Estimated by a model fitted to DFT

compound, method, remark, work of separation [J m⁻²]
Fd-3m zinc aluminate (110) deposited on Pna2₁ bismuth indate (100), surrogate r2SCAN+rVV10, -, 2.79
magnesium(0001) on MoN-terminated δ-MoN-structured molybdenum mononitride (11−20), surrogate r2SCAN+rVV10, "this method has passed no lab check, and failed one on pairs that react", 2.35
P6₃/mmc palladium monotelluride (10-10) deposited on P4/nmm bismuth oxybromide (001), surrogate r2SCAN+rVV10, this method failed a lab check: work of separation, 0.18
I4₁/amd tin(110) deposited on Fm-3m manganese(II) oxide (100), surrogate r2SCAN+rVV10, this method failed a lab check: work of separation, 0.72
I4/mcm Zr₂Ni(101) deposited on Pm-3m ZrRu(111), surrogate r2SCAN+rVV10, -, 4.56
P6/mmm yttrium disilicide (11-20) deposited on Fm-3m iridium(100), surrogate r2SCAN+rVV10, -, 4.65
C2/m niobium diarsenide (20-1) deposited on P6₃/mmc hafnium(0001), surrogate r2SCAN+rVV10, -, 4.15
P6/mmm NbB2(10-11) on Pnnm CaCl2(010), surrogate r2SCAN+rVV10, this method failed a lab check: work of separation, 0.64
Pm-3m ErMg(110) on F-43m Li2AgSb(110), surrogate r2SCAN+rVV10, this method failed a lab check: work of separation, 1.67
I4/mcm cobalt distannide (110) deposited on R-3m NaInSe₂(01-12), surrogate r2SCAN+rVV10, this method failed a lab check: work of separation, 0.62
Im-3m Mo(110) on P6/mmm ThNi2(10-11), surrogate r2SCAN+rVV10, -, 3.95
I4/mmm NbGa₃(001) deposited on Pm-3n V₃Ge(110), surrogate r2SCAN+rVV10, -, 4.18
P21/c Ba2Bi2O5(10-1) on Pnnm RuP2(010), surrogate r2SCAN+rVV10, -, 0.47
P4/mmm CoPt(100) on Cmcm Hf3AlN(001), surrogate r2SCAN+rVV10, -, 4.36
I4/mmm titanium trialuminide (101) deposited on I4₁/amd yttrium disilicide (103), surrogate r2SCAN+rVV10, -, 2.61
Pm-3m PdCu₃(100) deposited on R-3 nickel titanate (0001), surrogate r2SCAN+rVV10, this method failed a lab check: work of separation, 1.59
Fm-3m NiO(100) on Cmce KO(010), surrogate r2SCAN+rVV10, -, 0.54
bismuth(0001) on rock salt-structured sodium chloride (001), surrogate r2SCAN+rVV10, this method failed a lab check: a work of adhesion's change between two substrates, 0.22
Pm-3m YZn(100) deposited on Fm-3m barium selenide (100), surrogate r2SCAN+rVV10, this method failed a lab check: work of separation, 0.84
P-6m2 tungsten carbide (10-10) deposited on Pbca palladium diselenide (001), surrogate r2SCAN+rVV10, this method failed a lab check: work of separation, 1.02
C2/m BaBiO3(111) on Pnma LaYO3(001), surrogate r2SCAN+rVV10, -, 2.18
Fm-3m indium monotelluride (111) deposited on Pm-3m ScPd₃(111), surrogate r2SCAN+rVV10, -, 2.01
P42/nmc HfO2(101) on P63mc ZnO(10-10), surrogate r2SCAN+rVV10, -, 1.41
C2/m CuNbO₃(110) deposited on I4/mmm lanthanum oxytelluride (101), surrogate r2SCAN+rVV10, -, 0.9
R-3m PtCoO₂(0001) deposited on Cmc2₁ Mg₂PN₃(100), surrogate r2SCAN+rVV10, this method failed a lab check: work of separation, 2.84
C2/m gallium oxide (100) deposited on C2/m aluminum niobate (001), surrogate r2SCAN+rVV10, -, 0.82
P-6m2 zirconium monotelluride (11-20) deposited on R-3m TlErS₂(0001), surrogate r2SCAN+rVV10, this method failed a lab check: work of separation, 0.75
I4/mcm pentavanadium trisilicide (100) deposited on F-43m indium antimonide (110), surrogate r2SCAN+rVV10, this method failed a lab check: work of separation, 2.51
R-3m PtCoO2(0001) on I41md TaP(001), surrogate r2SCAN+rVV10, -, 7.29
P6/mmm CoSn(0001) deposited on Fm-3m lead telluride (111), surrogate r2SCAN+rVV10, this method failed a lab check: work of separation, 1.66
R-3m GST124(0001) deposited on Pnma potassium sulfate (100), surrogate r2SCAN+rVV10, -, 0.15
Pnma CoB(001) on P63/mmc Dy(10-10), surrogate r2SCAN+rVV10, -, 3.82